Estimates, from a fitted model

Columns: ML-estimated Young modulus [GPa]; ML-estimated atomic volume [Å³ per atom]
Ir₀.₅W₀.₅C: 390 10.5
YHo₂Au₂: 61 25
KNd₂CuSe₄: 61 27
Hf₀.₃Zr₀.₇B₂ (space group P6/mmm): 526 10.1
Ti₀.₉₈Si₀.₀₂: 130 17.5
Eu₆GaPd₄: 48 27
K₆Br₄O: 23 33
Ge₀.₉₅Si₀.₀₅C₁.₀₁₇B₀.₀₁₅: 340 12.2